Estimates for ideal, clean interfaces

| Crystal | Method | Remark | Result |
|---|---|---|---|
| film of PrMg(110) on Si(100) | ML-predicted r2SCAN+rVV10 | this method failed a lab check: work of separation | work of separation (WoS) 2.68 J/m2 |
| film of YPt$_3$(110) on ZnSe(110) | ML-predicted r2SCAN+rVV10 | this method failed a lab check: work of separation | work of separation (WoS) 1.84 J/m2 |
| film of Bi$_2$Te$_2$S(0001) on RbAgO(110) | ML-predicted r2SCAN+rVV10 | - | work of separation (WoS) 0.35 J/m2 |
| film of PdHg(101) on Ru(10$\bar{1}$0) | ML-predicted r2SCAN+rVV10 | - | work of separation (WoS) 3.09 J/m2 |
| film of Ta(100) on Pr$_2$O$_2$Se(01$\bar{1}$1) | ML-predicted r2SCAN+rVV10 | this method failed a lab check: work of separation | work of separation (WoS) 1.88 J/m2 |
| film of CaTi$_2$O$_4$(001) on YPO$_4$(110) | ML-predicted r2SCAN+rVV10 | this method failed a lab check: work of separation | work of separation (WoS) 1.01 J/m2 |
| film of Ru$_2$B$_3$(10$\bar{1}$0) on In(101) | ML-predicted r2SCAN+rVV10 | - | work of separation (WoS) 2.27 J/m2 |
| film of rhombohedral BaTiO$_3$(11$\bar{2}$0) on SiO$_2$(100) (P4$_1$2$_1$2) | ML-predicted r2SCAN+rVV10 | - | work of separation (WoS) 3.15 J/m2 |
| Al(001) on TaC(001) (rock salt structure) | ML-predicted r2SCAN+rVV10 | this method has passed no lab check, and failed one on pairs that react | interfacial cleavage energy 1.73 J/m2 |
| film of Hf$_5$Te$_4$(110) on RbO(011) | ML-predicted r2SCAN+rVV10 | this method failed a lab check: work of separation | work of separation (WoS) 0.24 J/m2 |
| film of YCuO$_2$(10$\bar{1}$0) on MgSiAs$_2$(100) | ML-predicted r2SCAN+rVV10 | - | work of separation (WoS) 0.99 J/m2 |
| film of Al(110) on Ag$_5$SbS$_4$(010) | ML-predicted r2SCAN+rVV10 | this method failed a lab check: work of separation | work of separation (WoS) 1.36 J/m2 |
| Fm-3m InTe(111) on P212121 KAs(010) | ML-predicted r2SCAN+rVV10 | this method failed a lab check: work of separation | work of separation (WoS) 0.43 J/m2 |
| P63/mmc Ti2GaC(0001) on F-43m SiC(111)B | ML-predicted r2SCAN+rVV10 | this method failed a lab check: work of separation | work of separation (WoS) 6.45 J/m2 |
| R-3 ZnTiO3(10-14) on Fm-3m Cs2PtCl6(110) | ML-predicted r2SCAN+rVV10 | - | work of separation (WoS) 0.34 J/m2 |
| film of ZrB$_{12}$(110) on VRh$_3$(110) | ML-predicted r2SCAN+rVV10 | - | work of separation (WoS) 5.37 J/m2 |